Calculated results with some random noise added

1. hexagonal GaN, Mg–Mn defect pair (Mg_Ga–Mn_Ga): approximate HSE06 (−/0) CTL above the VBM 0.85 eV
2. monoclinic ZrO2 (P21/c, monoclinic), C–F defect pair (C_O–F_i): approximate HSE06 (remark: C_O–F_i(-1) can rearrange into a lower defect; the host may rearrange around C_O–F_i(-1); C_O–F_i can rearrange into a lower defect) (3−/−) CTL above the VBM 3.64 eV